{"formula": "TlGdSe2", "sg": "R-3m", "case": "at 300 K", "xc": "ML-r2SCAN+rVV10", "thermal-conductivity-weighted median phonon lifetime [ps]": 7.3}